Surrogate-model predictions for known or invented materials (not simulated directly)

ML-r2SCAN+rVV10 with HSE06 band edges run on MgCdS2 in Pmc2_1, No. 26, S interstitial (remark: further charges may be stable) finished: (+1/0) defect level above the top of the valence band = 0.62 eV
ML-DD-RSH-CAM run on AlAs in P6_3mc, No. 186, Al interstitial (remark: further charges may be stable) finished: (+1/0) defect level above the top of the valence band = 2.33 eV
ML-HSE06 run on RbSm(GeO3)2 in C2/c, No. 15, Cl-on-O substitution (remark: further charges may be stable; 4f levels left out) finished: (+1/0) defect level above the top of the valence band = 4.03 eV
ML-PBE0 run on SiO2 in Fddd, No. 70, As-on-Si substitution (remark: further charges may be stable) finished: (+1/0) defect level above the top of the valence band = 5.16 eV
ML-r²SCAN run on GaP in F-43m, No. 216, S-on-P substitution (remark: further charges may be stable) finished: (+1/0) defect level above the top of the valence band = 2.20 eV
ML-HSE06 run on CdIn4P4Se in R3m, No. 160, Rh-on-Cd substitution (remark: further charges may be stable) finished: (+1/0) defect level above the top of the valence band = 0.31 eV
ML-HSE06 run on PbCdO2 in R-3m, Pt on Cd's site (remark: further charges may be stable) finished: (+1/0) defect level above the top of the valence band = 0.85 eV
ML-r2SCAN+rVV10 with HSE06 band edges run on ZnAlAsSe in R3m, No. 160, missing As atom (remark: further charges may be stable) finished: (+1/0) defect level above the top of the valence band = 1.19 eV
ML-HSE06 run on Ag2HgGeS4 in Pmn2_1, No. 31, Mg-on-Ag substitution (remark: further charges may be stable) finished: (+1/0) defect level above the top of the valence band = 1.32 eV
ML-HSE06 run on K2LiGaBi2 in Ibam, No. 72, Ni-on-Li substitution (remark: further charges may be stable) finished: (+1/0) defect level above the top of the valence band = 0.24 eV
ML-HSE06 run on RbYS3 in P21/c, Y vacancy (remark: further charges may be stable) finished: (+1/0) defect level above the top of the valence band = 0.74 eV
ML-HSE06 run on ZnTiO3 in R-3, No. 148, N-on-O substitution (remark: further charges may be stable) finished: (+1/0) defect level above the top of the valence band = 1.54 eV
ML-DD-RSH-CAM run on La2Mo3O12 in Pba2, No. 32, H interstitial defect (remark: further charges may be stable) finished: (+1/0) defect level above the top of the valence band = 5.37 eV
ML-r2SCAN with HSE06 band edges run on Ta3NbSn8O16 in P42/m, In on Sn's site (remark: further charges may be stable) finished: (+1/0) defect level above the top of the valence band = 0.43 eV
ML-HSE06 run on Ca3In2Si3O12 in Ia-3d, No. 230, Sb-on-Si substitution (remark: further charges may be stable) finished: (+1/0) defect level above the top of the valence band = 4.17 eV
ML-r2SCAN with HSE06 band edges run on CaC2 in I4/mmm, P on C's site (remark: further charges may be stable) finished: (+1/0) defect level above the top of the valence band = 2.44 eV
ML-r2SCAN+rVV10 with HSE06 band edges run on Ba2Ti2Al2HgS10 in Pnma, No. 62, La-on-Ba substitution (remark: further charges may be stable) finished: (+1/0) defect level above the top of the valence band = 1.87 eV
ML-r2SCAN with HSE06 band edges run on YSiBO5 in P31, Si vacancy (remark: further charges may be stable) finished: (+1/0) defect level above the top of the valence band = 1.72 eV
ML-HSE06 run on Bi2Se3 in Pnma, F on Se's site (remark: further charges may be stable) finished: (+1/0) defect level above the top of the valence band = 1.49 eV
ML-DD-RSH-CAM run on Mg2TeSe in I-42d, No. 122, Te-on-Mg antisite (remark: further charges may be stable) finished: (+1/0) defect level above the top of the valence band = 1.35 eV
ML-HSE06 run on MgZn2S3 in Imm2, No. 44, Al-on-Mg substitution (remark: further charges may be stable) finished: (+1/0) defect level above the top of the valence band = 3.66 eV
ML-DD-RSH-CAM run on KLiTiS3 in C2/c, No. 15, Ti-on-K antisite (remark: further charges may be stable) finished: (+1/0) defect level above the top of the valence band = 2.22 eV
ML-HSE06 run on HgMgSi2P4 in I-4, No. 82, Sb-on-Si substitution (remark: further charges may be stable) finished: (+1/0) defect level above the top of the valence band = 1.78 eV
ML-r2SCAN+rVV10 with HSE06 band edges run on AgZn2ScTe4 in I-42m, No. 121, missing Sc atom (remark: further charges may be stable) finished: (+1/0) defect level above the top of the valence band = 0.34 eV
ML-HSE06 run on Sr6Pd5O15 in C2, No. 5, I-on-O substitution (remark: further charges may be stable) finished: (+1/0) defect level above the top of the valence band = 1.40 eV
ML-r2SCAN with HSE06 band edges run on Bi2O3 in Cmc2_1, No. 36, missing Bi atom (remark: further charges may be stable) finished: (+1/0) defect level above the top of the valence band = 0.97 eV
ML-r2SCAN+rVV10 with HSE06 band edges run on CuAsO4 in C2/m, No. 12, Zn-on-As substitution (remark: further charges may be stable) finished: (+1/0) defect level above the top of the valence band = 0.59 eV
ML-r2SCAN with HSE06 band edges run on Li5TaO5 in C2/m, No. 12, F-on-O substitution (remark: further charges may be stable) finished: (+1/0) defect level above the top of the valence band = 4.63 eV
ML-HSE06 run on B2O3 in Cmc2_1, No. 36, Se-on-O substitution (remark: further charges may be stable) finished: (+1/0) defect level above the top of the valence band = 2.40 eV
ML-HSE06 run on SrSe in Fm-3m, No. 225, F-on-Se substitution (remark: further charges may be stable) finished: (+1/0) defect level above the top of the valence band = 2.97 eV
ML-r2SCAN with HSE06 band edges run on BeGe2B2O8 in I4_1/acd, No. 142, Sb-on-Ge substitution (remark: further charges may be stable) finished: (+1/0) defect level above the top of the valence band = 4.28 eV
ML-HSE06 run on CsNbGa6W2Se13 in P-62m, No. 189, Cs-on-Nb antisite (remark: further charges may be stable) finished: (+1/0) defect level above the top of the valence band = 0.32 eV